Crystal & Symmetry & Theory & Result \\
\hline
ScNi6W4 & P3m1 & ML-r2SCAN meta-GGA & longitudinal speed of sound 5.34 km/s \\
Tl(0001) on VB(101) (CrB structure) & - & ML-r²SCAN+rVV10 & metal–substrate distance 2.13 angstrom \\
SiGe (Ge content 87.5%)/ZnSe interface on InP(110) & - & ML-HSE06 with spin–orbit coupling & estimated band gap of Si$_{0.125}$Ge$_{0.875}$ 0.283 eV \\
Sr-ended SrVO$_{3}$(001)/NiAl(110) interface & - & ML-r²SCAN+rVV10 & metal–substrate distance 2.66 angstrom \\
Im-3m Mo(100) on Fm-3m SrO(100) & - & ML-r²SCAN+rVV10 & d$_{min}$ (film–substrate) 2.15 angstrom \\
CaAuZnSi$_{2}$ & I-4m2 & ML-r2SCAN meta-GGA & elastic stiffness constant C$_{13}$ 65 GPa \\
CaZnAs$_{2}$ & I4/mmm & ML-r²SCAN+rVV10 & absorption cross section per particle volume (C$_{abs}$/V) for a small sphere immersed in water, 400 to 700 nm 11.8 μm²/μm³ \\
RhSiAs & P2$_{1}$/c & ML-r2SCAN meta-GGA & imaginary relative permittivity (2nk) at 633 nm 13.3 \\